Surrogate-model predictions

According to surrogate HSE06, a single Mo atom replacing Hf adjacent to one K atom in place of a host Hf atom in HfO2 [Pca21] (remark: shallow levels aren't counted) has a thermodynamic charge transition level (+1/-1) from the valence band of 1.32 eV. According to estimated HSE06, a complex of boron on the silicon site and an iron interstitial in 4H-SiC (remark: shallow levels aren't counted) has a ε(+1/0) − E_V of 1.31 eV. At the ML-HSE06 level, the first-neighbour pair formed by Al on the Zr sublattice and Ga on the O sublattice in monoclinic ZrO2 (remark: shallow levels aren't counted) shows a transition level above valence band (-2/-3) of 4.51 eV. At the ML-predicted HSE06 level, As in place of one O atom paired with a Li_i interstitial in β-Ga2O3 (remark: shallow levels aren't counted) shows an energy of the +4/+2 transition above the valence band top of 1.35 eV.